Neural-network predictions (not first-principles results)

We ran ML-r²SCAN on tantalum indium nitride (Ta5InN6) [P-6m2, no. 187] and found that its net moment is 0.000 μB per atom.